Estimates from a network trained on simulations (not simulated directly):

Q: What does ML-r²SCAN+rVV10 give for Sb(0001) on W-ended W2B(001) (CuAl2 structure) (remark: this method failed a lab check)?
A: The work of separation is 2.12 J/m².

Task: estimate the ML-r²SCAN+rVV10 result for Sb(0001) on CeO2(110) (fluorite structure) (remark: this method failed a lab check).
Answer: work of separation 0.42 J/m²

Q: What does ML-r²SCAN+rVV10 give for the interface between Ir(001) and LiNbO3(11−20) (remark: this method failed a lab check)?
A: The work of separation is 1.64 J/m².

Task: estimate the ML-r²SCAN+rVV10 result for the interface between Cu(111) and KBr(001) (remark: this method failed a lab check).
Answer: work of separation 0.42 J/m²